# Neural-network predictions for real and hypothetical materials (not simulated directly)

1. non-crystalline boron-carbon-hydrogen (43 at.% B, 37 at.% C and 20 at.% H, density 2.262 g/cm³): ML-r2SCAN+rVV10 (remark: a learned potential made the glass) modulus of elasticity in tension 272 GPa
2. amorphous B45La38Al17 oxide: ML-r2SCAN+rVV10 (remark: a learned potential made the glass) modulus of elasticity in tension 74 GPa
3. amorphous Ge81Cu13Sr6 oxide: ML-r2SCAN+rVV10 (remark: a learned potential made the glass) modulus of elasticity in tension 52 GPa
4. non-crystalline Se0.66Ge0.16As0.1Hf0.08: ML-r2SCAN+rVV10 (remark: a learned potential made the glass) modulus of elasticity in tension 17 GPa
5. non-crystalline Te0.52Al0.42Ta0.06O1.82: ML-r2SCAN+rVV10 (remark: a learned potential made the glass) modulus of elasticity in tension 66 GPa
6. non-crystalline silicon germanium calcium boron oxynitride (Si0.49Ge0.24Ca0.14B0.13O0.86N0.623): ML-r2SCAN+rVV10 (remark: a learned potential made the glass) modulus of elasticity in tension 103 GPa
7. amorphous Al69Zr12Ge10Ti9 oxide: ML-r2SCAN+rVV10 (remark: a learned potential made the glass) modulus of elasticity in tension 144 GPa
8. amorphous Si67Al33 oxynitride with 14% N: ML-r2SCAN+rVV10 (remark: a learned potential made the glass) modulus of elasticity in tension 105 GPa
9. amorphous La78Al22 oxynitride with 39% N: ML-r2SCAN+rVV10 (remark: a learned potential made the glass) modulus of elasticity in tension 79 GPa
10. non-crystalline Nb0.6Al0.3Si0.1O2.15: ML-r2SCAN+rVV10 (remark: a learned potential made the glass) modulus of elasticity in tension 79 GPa
11. non-crystalline Ta0.63Si0.24Y0.13O2.25: ML-r2SCAN+rVV10 (remark: a learned potential made the glass) modulus of elasticity in tension 84 GPa
12. non-crystalline silicon scandium yttrium oxynitride (Si0.56Sc0.31Y0.13O1.317N0.309): ML-r2SCAN+rVV10 (remark: a learned potential made the glass) modulus of elasticity in tension 111 GPa
13. non-crystalline Te0.92Ge0.08: ML-r2SCAN+rVV10 (remark: a learned potential made the glass) modulus of elasticity in tension 19 GPa
14. amorphous Ta45B30La25 oxide: ML-r2SCAN+rVV10 (remark: a learned potential made the glass) modulus of elasticity in tension 76 GPa
15. non-crystalline Pb0.58Bi0.42O1.21: ML-r2SCAN+rVV10 (remark: a learned potential made the glass) modulus of elasticity in tension 30 GPa
16. amorphous La57Co36Si7 oxide: ML-r2SCAN+rVV10 (remark: a learned potential made the glass) modulus of elasticity in tension 78 GPa